# Machine-learning estimates (not simulated directly)

cesium lanthanum zinc telluride (CsLaZnTe3) in Cmcm | ML-r²SCAN+rVV10 and r²SCAN | highest polar longitudinal frequency: 190 cm-1
rubidium neodymium oxide (RbNdO2) in R-3m | ML-r²SCAN and r²SCAN+rVV10 | highest polar longitudinal frequency: 485 cm-1
Zn2VO4 in Imma | ML-r²SCAN+U and HSE06 | highest polar longitudinal frequency: 753 cm-1
zirconium aluminum selenide (ZrAl2Se5) in I4_1md | ML-r²SCAN+rVV10 and r²SCAN | highest polar longitudinal frequency: 448 cm-1